Neural-network predictions for materials that may not exist (not first-principles results):

Calculations on Cd2MgS3 (I-4m2) with ML-r2SCAN+rVV10 yield a net spin moment of 0.000 μB per atom.